Within ML-r2SCAN+rVV10, Mg<sub>2</sub>ZnBi<sub>2</sub>(11-20) (P3m1) is found to have a work function φ of 4.22 eV.